Machine-learned estimates follow: all values approximate what the named method would give, and none is a calculation or measurement. Some random noise has been added.

ML-HSE06 neutral binding energy (referenced to the two isolated neutral defects, positive if pairing is favoured) for a single Li atom replacing Si next to Ni on the Si sublattice in silicon: 1.5 eV.
As for the vacancy-dopant cluster Ga3V in germanium with an interstitial Li atom attached, the capture energy (drop in energy on adding one neutral interstitial to the neutral cluster) with ML-HSE06 comes out at about 1.4 eV.
Within ML-HSE06, the binding energy (drop in energy from two distant neutral defects to one neutral pair) for a single Li atom replacing Ge and Zn at an interstitial site side by side in Ge comes to 2.06 eV.
Result for one Se atom in place of a host Ge atom and the Mg-on-Si substitution side by side in SiGe (remark: all defects neutral), ML-HSE06 level, pairwise binding energy: about 2.7 eV.
For the binding energy (drop in energy from two distant neutral defects to one neutral pair) for the nearest-neighbour pair of an extra vanadium atom between lattice sites and an interstitial Ta atom in silicon, the ML-HSE06 value is about 1.3 eV.
For a single Ba atom replacing Si as a nearest neighbour of a substitutional C atom in silicon, we find the ML-HSE06 pair binding energy (energy of the isolated neutral defects minus that of the neutral pair) to be 1.5 eV.
The ML-HSE06 result for the total vacancy-dopant binding energy of the C2P2V complex in Si (Fd-3m) (remark: all defects neutral) is about 4.6 eV.
Method: ML-HSE06; property: pair binding energy (neutral charge states, negative if unbound); structure: a defect pair in SiGe with a single Br atom replacing Si next to the Al interstitial; value: about 2.9 eV.
ML-HSE06 complex binding energy (sum of the two neutral formation energies minus that of the neutral pair) for the Mn_i defect and an extra C atom between lattice sites on neighbouring sites in silicon: 1.69 eV.
ML-HSE06 pair binding strength (energy by which the neutral pair lies below its separate neutral constituents) for the 1NN complex of interstitial Pt with a substitutional Mo atom in germanium: 2.3 eV.
Within the ML-HSE06 approximation, the defect-pair binding energy for an interstitial Ru atom as a nearest neighbour of substitutional Zn on the Ge site in SiGe, ordered as zinc blende (the real alloy is random) (remark: all defects neutral) takes the value about 2.0 eV.
With ML-HSE06, the binding energy of the added interstitial for an interstitial Nb atom held at a dopant-vacancy complex of composition Sn4V in Si (Fd-3m) (remark: all defects neutral) is 1.6 eV.
The ML-HSE06 prediction for the cumulative binding energy of a vacancy whose nearest neighbours include two N and one S in silicon (remark: all defects neutral) is about 8.04 eV.
Here the incremental interstitial binding energy for the Pd_i defect attached to the vacancy-centred InV cluster in Ge (remark: all defects neutral) is given by ML-HSE06 as 2.7 eV.
For the pair stabilization energy (energy saved by combining two neutral defects into a neutral complex) for Be substituting for Ge paired with Se on the Ge sublattice at nearest-neighbour distance in Ge, the ML-HSE06 value is 1.54 eV.
